Estimates from a network trained on simulations for known or invented materials (not calculations)

We ran ML-r²SCAN on Ti3Hg2B4 (space group P-3m1) and found that its modulus of rigidity (G) is 81 GPa.

When Sr4Ta3VO12 (space group C2/m) is calculated with ML-r²SCAN, the modulus of rigidity (G) is 91 GPa.

We ran ML-r²SCAN+rVV10 on KHf₈Ge₂SbSe₂₁ (space group P2₁/m) and found that its modulus of rigidity (G) is 15.0 GPa.

We ran ML-r²SCAN on Sc₁₁RuPt₈Rh₂ (space group Pm) and found that its modulus of rigidity (G) is 47.4 GPa.

When Ba₂Tl₄Ir₃I₃BrO₂₁ (space group Pc) is calculated with ML-r²SCAN, the modulus of rigidity (G) is 28.2 GPa.

We ran ML-r²SCAN on Ca4MgO5 (space group I4/m) and found that its modulus of rigidity (G) is 83 GPa.

We ran ML-r²SCAN on Ti4Cd2InS6 (space group P4mm) and found that its modulus of rigidity (G) is 34.5 GPa.

We ran ML-r²SCAN+rVV10 on C12H10Br2N2Zn (space group P-1) and found that its modulus of rigidity (G) is 5.3 GPa.

We ran ML-r²SCAN on Eu₃Pd₇B₂ (space group R3̄m) and found that its modulus of rigidity (G) is 47.3 GPa.

We ran ML-r²SCAN on CsRbCu₂N₆O₁₂ (space group P2₁) and found that its modulus of rigidity (G) is 7.5 GPa.

When Zn₁₇Ti₁₅N₃₂ (space group P1) is calculated with ML-r²SCAN, the modulus of rigidity (G) is 61 GPa.

We ran ML-r²SCAN on CuNb6Sb4Te10 (space group I-43m) and found that its modulus of rigidity (G) is 62 GPa.

When SrMg₃(CO₃)₄ (space group R32) is calculated with ML-r²SCAN, the modulus of rigidity (G) is 44.7 GPa.

When In₂GaP₃ (space group Imm2) is calculated with ML-r²SCAN, the modulus of rigidity (G) is 40.5 GPa.

We ran ML-r²SCAN on Ba5Zr35Zn14Ga5Sb8 (space group Pm) and found that its modulus of rigidity (G) is 41.1 GPa.

We ran ML-PBEsol on CaZr₈Nb₇C₁₆ (space group P1̄) and found that its modulus of rigidity (G) is 189 GPa.

We ran ML-r²SCAN on Li2ZnTiSe4 (space group Cm) and found that its modulus of rigidity (G) is 14.8 GPa.

When Ga2Au3Al5 (space group Cmc21) is calculated with ML-r²SCAN+rVV10, the modulus of rigidity (G) is 39.4 GPa.

We ran ML-r²SCAN+rVV10 on CuSbSe (space group C2/m) and found that its modulus of rigidity (G) is 14.2 GPa.

We ran ML-r²SCAN on SrNiGa₂ (space group Pnma) and found that its modulus of rigidity (G) is 35.1 GPa.

We ran ML-r²SCAN+rVV10 on CdZnBe₂Te₄ (space group I4̄) and found that its modulus of rigidity (G) is 27.7 GPa.

We ran ML-r²SCAN on Sr₈HfPb₇O₂₄ (space group I4/mmm) and found that its modulus of rigidity (G) is 62 GPa.

When MnReNi6 (space group Fm-3m) is calculated with ML-r²SCAN, the modulus of rigidity (G) is 107 GPa.

We ran ML-r²SCAN+rVV10 on ScRhIn (space group P6̄2m) and found that its modulus of rigidity (G) is 32.8 GPa.